| crystal | symmetry | case | functional | remark | result |
|---|---|---|---|---|---|
| Gd3W2P3N12 | Ia-3d | tungsten vacancy (V_W) diffusion, ion charge: 3, path: the easiest | ML-HSE06 on a learned potential's paths | - | migration energy barrier 3.5 eV |
| (1 1 1)-oriented Hf4Fe3Cu surface | Im-3m | - | ML-r²SCAN | - | E_vac − E_F 3.7 eV |
| Cd in Pt at 850 K | - | - | ML-r²SCAN | - | ΔG_seg (bulk → GB) -0.2 eV |
| Mg2Ga3Ag3Hg4Te12 | Pmn21 | - | ML-r²SCAN | - | electronic part of the relative permittivity at the r²SCAN level 10 |
| BaTiO3/PbZrO3 heterojunction (substrate: La0.5Y0.5Sc0.75Lu0.25O3(001)) | - | - | an ML model of a dielectric-dependent hybrid + SOC | this method failed a lab check | conduction band step from BaTiO3 to PbZrO3 0.7 eV |
| a-B0.8Sc0.2O1.5/GaN | - | - | ML-r²SCAN with hybrid band edges | a learned potential made the glass; this method failed a lab check | ΔE_c (B0.8Sc0.2O1.5 relative to GaN) 3.9 eV |
| La5Si3 | P63/mcm | - | ML-r²SCAN | - | B_0 51 GPa |
| amorphous In72Sn28 oxide | - | - | ML-r²SCAN+rVV10 | a learned potential made the glass | Young's modulus E 113 GPa |